According to ML-r2SCAN, the a-SiO2/crystalline W3Mo interface (remark: a learned potential made the glass) has a unrelaxed work of separation of 1.69 J/m².
At the ML-r2SCAN level, the a-Al2O3/crystalline AlRu interface, with 7 O/nm² at the interface (remark: a learned potential made the glass) shows a unrelaxed work of separation of 2.35 J/m².
At the ML-r2SCAN level, BaTa on amorphous HfO2 (remark: a learned potential made the glass) shows a unrelaxed work of separation of 2.33 J/m².
According to ML-r2SCAN, the a-ZrO2/crystalline HfNbN2 interface (remark: a learned potential made the glass) has a unrelaxed work of separation of 1.81 J/m².
According to ML-r2SCAN, the a-HfO2/SrNb interface (remark: a learned potential made the glass) has a unrelaxed work of separation of 2.57 J/m².
According to ML-r2SCAN, the a-HfSiO4/Ba3Ta interface (remark: a learned potential made the glass) has a unrelaxed work of separation of 2.58 J/m².
At the ML-r2SCAN level, the a-Al2O3/crystalline V3HfN4 interface, with 7 O/nm² at the interface (remark: a learned potential made the glass) shows a unrelaxed work of separation of 3.20 J/m².
At the ML-r2SCAN level, the a-Al2O3/crystalline HfN interface, with 4.5 O/nm² at the interface (remark: a learned potential made the glass) shows a unrelaxed work of separation of 4.87 J/m².
According to ML-r2SCAN, the a-ZrO2/crystalline CoTi interface, with 7 O/nm² at the interface (remark: a learned potential made the glass) has a unrelaxed work of separation of 3.85 J/m².
At the ML-r2SCAN level, the a-Al2O3/crystalline W3Pt interface (remark: a learned potential made the glass) shows a unrelaxed work of separation of 2.54 J/m².
At the ML-r2SCAN level, the a-HfSiO4/AgRe interface (remark: a learned potential made the glass) shows a unrelaxed work of separation of 0.39 J/m².
At the ML-r2SCAN level, the a-SiO2/Al3Y interface (remark: a learned potential made the glass) shows a unrelaxed work of separation of 1.37 J/m².
According to ML-r2SCAN, the a-HfO2/NbV interface (remark: a learned potential made the glass) has a unrelaxed work of separation of 3.33 J/m².
At the ML-r2SCAN level, the a-HfO2/Mg3Ti interface (remark: a learned potential made the glass) shows a unrelaxed work of separation of 2.04 J/m².
According to ML-r2SCAN, the a-HfO2/Os3Hf interface (remark: a learned potential made the glass) has a unrelaxed work of separation of 3.37 J/m².
At the ML-r2SCAN level, the a-Al2O3/Ti3Si interface (remark: a learned potential made the glass) shows a unrelaxed work of separation of 2.84 J/m².
At the ML-r2SCAN level, crystalline Hf3V on amorphous ZrO2 with 4.5 O/nm² between them (remark: a learned potential made the glass) shows a unrelaxed work of separation of 4.02 J/m².
At the ML-r2SCAN level, Hf3Ca on amorphous Al2O3 with 2 O/nm² between them (remark: a learned potential made the glass) shows a unrelaxed work of separation of 3.13 J/m².
At the ML-r2SCAN level, the a-ZrO2/largely disordered La3Ta interface (remark: a learned potential made the glass) shows a unrelaxed work of separation of 4.30 J/m².
At the ML-r2SCAN level, the a-HfO2/Pd3Ni interface, with 7 O/nm² at the interface (remark: a learned potential made the glass) shows a unrelaxed work of separation of 2.28 J/m².
According to ML-r2SCAN, the a-ZrO2/crystalline W3Ag interface, with 4.5 O/nm² at the interface (remark: a learned potential made the glass) has a unrelaxed work of separation of 3.02 J/m².
According to ML-r2SCAN, the a-ZrO2/Os3Mg interface (remark: a learned potential made the glass) has a unrelaxed work of separation of 2.77 J/m².
According to ML-r2SCAN, the a-HfSiO4/crystalline IrAg interface (remark: a learned potential made the glass) has a unrelaxed work of separation of 0.66 J/m².
According to ML-r2SCAN, the a-ZrO2/crystalline Sr3Pb interface, with 2 O/nm² at the interface (remark: a learned potential made the glass) has a unrelaxed work of separation of 3.32 J/m².